Learned estimates of DFT results for possibly hypothetical materials (not simulated directly):

We ran ML-r²SCAN on Ba2GeO3 in Immm and found that its clamped-ion dielectric permittivity ε(∞) is 4.82.

We ran ML-r²SCAN on a neutral vacant nitrogen site in TaVN in P4/nmm (nitrogen chemical potential at its upper limit) and found that its ΔEf is 3.33 eV.

We ran an ML model of the study of adsorption in HSE06+D4 (starting from r²SCAN+rVV10's structures) on a (011)-oriented surface of BaAl2Te2Se2 in Cccm and found that its HSE06-D4 Ead of S is -0.18 eV.

When In0.3125Ga0.6875As0.4375P0.5625/Al0.1875Ga0.8125As on GaAs(110) is calculated with ML-HSE06 + SOC (remark: this method failed a lab check), the valence-band edge of In0.3125Ga0.6875As0.4375P0.5625 above that of Al0.1875Ga0.8125As is -0.10 eV.

We ran ML-r²SCAN on a single copper impurity atom in Ir in Im-3m and found that its dissolution energy from the elemental solute is 0.46 eV.

We ran ML-HSE on a (130)-oriented surface of K4AtO5 in I4 (from the bulk band edges) and found that its E_vac − E_VBM is 4.32 eV.

When a (114)-oriented surface of Zr6In5Ga in Immm is calculated with ML-r²SCAN, the WF is 4.04 eV.

When a (116)-oriented surface of Cd3Te2S in I-4m2 is calculated with ML-r²SCAN+rVV10, the E_vac − E_VBM is 5.73 eV.